formula & functional & result \\
\hline
junction between InGaAs (56.25% In) and InGaSb (6.25% In) (substrate: GaAs$_{0.375}$Sb$_{0.625}$(110)) & ML-HSE06+SOC & predicted bandgap of In$_{0.5625}$Ga$_{0.4375}$As 0.500 eV \\
junction between InGaSb (25% In) and InAlAs (56.25% In) (substrate: AlAs(001)) & ML-HSE06+SOC & predicted bandgap of In$_{0.25}$Ga$_{0.75}$Sb 0.311 eV \\